Estimates, from a fitted model

# ML-estimated bulk modulus B [gigapascals]; ML-estimated Young's modulus [gigapascals]; ML-estimated volume per atom [Å³]
YSb$_{12}$Ru$_4$: 100, 130, 23
cubic LuPt$_{12}$ [Fm$\bar{3}$m, No. 225]: 255, 200, 15.8
Na2Si4O9: 107, 150, 10.7
Ge$_{0.97}$Si$_{0.03}$O$_2$: 73, 110, 12.4
CrCo$_2$: 209, 310, 11.1
Nb$_3$CrSCl$_{16}$: 14.2, 23, 26
CaZnAsF: 66, 80, 17.8
MoNiN2 [P-6m2]: 258, 330, 9.4
AgSb$_{0.34}$P$_{14.66}$: 28.9, 53, 21
Sr$_2$NiO$_2$Cs$_2$Se$_2$: 33.3, 44, 27
CsB$_{15}$: 158, 350, 9.1
Cr$_2$PbC: 129, 140, 13.7
V0.1Zr0.9: 90, 80, 22